Machine-learning estimates, not calculations

Q: What does surrogate r2SCAN+rVV10 give for La(111) in contact with MoO₂(100) (remark: this method has passed no lab check, and failed one on pairs that react)?
A: The work of separation is 2.57 J/m².

Q: What does surrogate r2SCAN+rVV10 give for orthorhombic NiGe(101)/tetragonal TeO₂(110) (remark: this method failed a lab check: work of separation)?
A: The work of separation is 0.83 J/m².

Task: estimate the surrogate r2SCAN+rVV10 result for bcc K(111)/hexagonal Sr(0001).
Answer: work of separation 0.43 J/m²

Task: estimate the surrogate r2SCAN+rVV10 result for orthorhombic Nb₃B₄(001)/hexagonal HfB₂(0001).
Answer: work of separation 5.23 J/m²

Q: What does surrogate r2SCAN+rVV10 give for tetragonal MnPd(001)/rhombohedral NaHoS₂(101̄4) (remark: this method failed a lab check: work of separation)?
A: The work of separation is 1.94 J/m².

Task: estimate the surrogate r2SCAN+rVV10 result for hexagonal LiPd(0001)/hexagonal Sc₂O₂S(0001) (remark: this method failed a lab check: work of separation).
Answer: work of separation 1.27 J/m²

Task: estimate the surrogate r2SCAN+rVV10 result for hexagonal Zr₅Si₃(101̄0)/cubic TiIr₃(100).
Answer: work of separation 5.86 J/m²

Q: What does surrogate r2SCAN+rVV10 give for P6/mmm NdGa2(10-11) on P3121 BaZnO2(0001) (remark: this method failed a lab check: work of separation)?
A: The work of separation is 1.7 J/m².

Task: estimate the surrogate r2SCAN+rVV10 result for orthorhombic HfTe₅(010)/cubic LaH₂(111).
Answer: work of separation 1.43 J/m²

Q: What does surrogate r2SCAN+rVV10 give for Fm-3m Pd(110) on F-43m ZnS(100) (remark: this method failed a lab check: work of separation)?
A: The work of separation is 2.45 J/m².

Task: estimate the surrogate r2SCAN+rVV10 result for A15 Cr₃Si(100)/cubic ZnSe₂(100) (remark: this method failed a lab check: work of separation).
Answer: work of separation 3.33 J/m²

Q: What does surrogate r2SCAN+rVV10 give for P4/mbm V3B2(201) on Pm-3m CuAu3(110)?
A: The work of separation is 3.43 J/m².

Q: What does surrogate r2SCAN+rVV10 give for cubic LaH₂(111)/hexagonal TaSi₂(101̄1)?
A: The work of separation is 2.17 J/m².

Q: What does surrogate r2SCAN+rVV10 give for CsCl-type NdCd(100)/cubic ScAl₃(100)?
A: The work of separation is 2.17 J/m².

Q: What does surrogate r2SCAN+rVV10 give for L10 MnPt(001)/pyrite-type CuS₂(100)?
A: The work of separation is 3.28 J/m².

Q: What does surrogate r2SCAN+rVV10 give for tetragonal Nb₄O₅(201)/tetragonal Bi₂O₂Te(101) (remark: this method failed a lab check: work of separation)?
A: The work of separation is 1.18 J/m².

Task: estimate the surrogate r2SCAN+rVV10 result for cubic Co₂MnSi(110)/tetragonal SrHCl(001) (remark: this method failed a lab check: work of separation).
Answer: work of separation 0.37 J/m²

Q: What does surrogate r2SCAN+rVV10 give for tetragonal CoSn₂(110)/cubic Li₂Te(111) (remark: this method failed a lab check: work of separation)?
A: The work of separation is 0.53 J/m².

Task: estimate the surrogate r2SCAN+rVV10 result for tetragonal Ta₅Si₃(110)/monoclinic Ta₂Se₃(101̄).
Answer: work of separation 1.81 J/m²

Q: What does surrogate r2SCAN+rVV10 give for rhombohedral Ti₈C₅(0001)/B₂₇-TiB(101)?
A: The work of separation is 4.54 J/m².

Q: What does surrogate r2SCAN+rVV10 give for tetragonal HfH₂(112)/tetragonal LuVO₄(110) (remark: this method failed a lab check: work of separation)?
A: The work of separation is 2.02 J/m².

Task: estimate the surrogate r2SCAN+rVV10 result for cubic LiZn(111)/cubic Ca(111).
Answer: work of separation 1.04 J/m²

Q: What does surrogate r2SCAN+rVV10 give for B2 TiRe(111)/orthorhombic Ag₅SbS₄(110) (remark: this method failed a lab check: work of separation)?
A: The work of separation is 2.99 J/m².

Q: What does surrogate r2SCAN+rVV10 give for cubic LuRh₂(100)/orthorhombic GeAsSe(001) (remark: this method failed a lab check: work of separation)?
A: The work of separation is 1.75 J/m².

Task: estimate the surrogate r2SCAN+rVV10 result for I4/m Zr5Te4(100) on Pnma SrRuO3(100).
Answer: work of separation 2.01 J/m²

Q: What does surrogate r2SCAN+rVV10 give for cubic Ar(100)/cubic BaZrO₃(100)?
A: The work of separation is 0.17 J/m².

Task: estimate the surrogate r2SCAN+rVV10 result for Fm-3m Ag(110) on R-3m TlErS2(0001) (remark: this method failed a lab check: work of separation).
Answer: work of separation 0.55 J/m²

Task: estimate the surrogate r2SCAN+rVV10 result for B₂₇-TiB(001)/orthorhombic Ag₂BaSnS₄(001) (remark: this method failed a lab check: work of separation).
Answer: work of separation 2.57 J/m²

Task: estimate the surrogate r2SCAN+rVV10 result for monoclinic TaSb₂(001)/cubic CsBr(110) (remark: this method failed a lab check: work of separation).
Answer: work of separation 0.28 J/m²

Q: What does surrogate r2SCAN+rVV10 give for hcp Lu(101̄0)/cubic GaAs(100) (remark: this method failed a lab check: work of separation)?
A: The work of separation is 3.21 J/m².

Task: estimate the surrogate r2SCAN+rVV10 result for tetragonal CdSnAs₂(101)/zinc-blende AlSb(110).
Answer: work of separation 0.82 J/m²

Q: What does surrogate r2SCAN+rVV10 give for tetragonal Ta₂B(101)/hexagonal VB₂(101̄2)?
A: The work of separation is 4.78 J/m².